Neural-network predictions for possibly hypothetical materials (not calculations):

At the ML-DFT (r2SCAN) level, Al2Mg5N4 [Cmce] shows a mean linear thermal expansion at 300 K of 10 ppm/K. At the ML-r2SCAN, quasi-harmonic to first order level, GdMo3 [P-3] shows a mean linear thermal expansion at 300 K by r2SCAN of 7 10⁻⁶/K. According to ML-r2SCAN, quasi-harmonic to first order, Ca2Ge [Pnma] has a mean linear thermal expansion at 300 K by r2SCAN of 15 10⁻⁶/K. According to ML-r2SCAN+rVV10, PtSe2 [P-3m1] has a mean linear thermal expansion at 300 K of 10 ppm/K. At the ML-DFT (r2SCAN) level, IrGa [Pm-3m] shows a mean linear thermal expansion at 300 K of 11 ppm/K. According to ML-DFT (r2SCAN), Cu8O40PdPt3Sr12Y8 [C2/m] has a mean linear thermal expansion at 300 K of 10 ppm/K. According to ML-DFT (r2SCAN), Na8O6Sn [P-4m2] has a mean linear thermal expansion at 300 K of 21 ppm/K. At the ML-r2SCAN, quasi-harmonic to first order level, ReW4 [I4/m] shows a mean linear thermal expansion at 300 K by r2SCAN of 5 10⁻⁶/K. According to ML-r2SCAN+U, Fe3NbO14Sr3Ti2 [P321] has a mean linear thermal expansion at 300 K of 7 ppm/K. At the ML-r2SCAN, quasi-harmonic to first order level, HN2O2Ra2V [Pnma] shows a mean linear thermal expansion at 300 K by r2SCAN of 14 10⁻⁶/K. According to ML-r2SCAN, quasi-harmonic to first order, C2LaMn [Pnma] has a mean linear thermal expansion at 300 K by r2SCAN of 9 10⁻⁶/K. At the ML-DFT (r2SCAN) level, Mo2Ti [Pbcn] shows a mean linear thermal expansion at 300 K of 6 ppm/K. At the ML-r2SCAN+rVV10, quasi-harmonic to first order level, Ca3Pt4Sr3 [Pmmm] shows a mean linear thermal expansion at 300 K by r2SCAN of 13 10⁻⁶/K. At the ML-r2SCAN, quasi-harmonic to first order level, AgPdZn4 [C2/m] shows a mean linear thermal expansion at 300 K by r2SCAN of 19 10⁻⁶/K. At the ML-r2SCAN, quasi-harmonic to first order level, BiCsO8S2 [F222] shows a mean linear thermal expansion at 300 K by r2SCAN of 18 10⁻⁶/K. At the ML-r2SCAN, quasi-harmonic to first order level, BeOsW [Ima2] shows a mean linear thermal expansion at 300 K by r2SCAN of 5 10⁻⁶/K.